Output of a DFT surrogate for possibly hypothetical materials.

orthorhombic BaSnOTe (space group Pnma, No. 62), F-for-Te substitution by an ML model of the study of a defect (r2SCAN, against HSE06's band edges) (remark: further charges may be stable) => E_f(defect) at EF = (EV + EC)/2 for the most favorable chemical potentials 1.39 eV
NaMgBi (space group P4/nmm) by ML-r2SCAN+rVV10 => CBM effective mass 0.089 m_e
orthorhombic AgAlTe2 (space group Ibam, No. 72), (210)-oriented surface by ML-r2SCAN+rVV10 => ionization energy 5.47 eV
monoclinic CaYScTe4 (space group P2/m, No. 10) by ML-r²SCAN => r2SCAN-calculated ε_inf 8.1